Estimates, from a fitted model

For each compound: ML-estimated band-gap energy [eV]; ML-estimated melting temperature [K]
Ge0.2Eu0.9Se0.8S0.1 is 1.51 1700
Zn0.01Ga0.98P0.99S0.02 is 2.26 1600
InAgSnSe4 is 1.24 1000
Ba0.8Eu1.2PbSe4 is 1.13 1400
Fe0.08Mn2.92Ta2O8 is 2.96 1800
SiO1.94S0.06 (P3121) is 8.01 1400
Na2Cu0.6Zn0.4P2O7 (P42/mnm) is 3.15 1100
Dy4Te3Se4 is 0.97 1700
Y0.19Ga0.81N is 3.19 2000
YbNbS4 is 1.89 1600
Sn0.98Si0.02H4 is 6.71 150
CaMgSnSe4 is 1.84 1200
Zn0.92Ni0.08O is 3.27 2000
Ru0.8Se2Os0.2 is 0.87 1700
Al6.85B0.15Sb3As4 is 1.60 1400
CsBaAsO4 is 5.32 1500
Sr2.8Dy1.2Bi3 is 0.26 1600
Ca2V2ZnTe8 is 0.47 1100
CuBiP0.4Te1.6S6 is 1.24 700
Cs3Cu3Ag3P2O11 is 2.31 1100
Ba5SrCd2Te8 is 2.20 1500
RbZnN is 1.27 1100
GaP0.53As0.47 is 2.01 1500
GaHg3I6SeBr7 is 2.09 500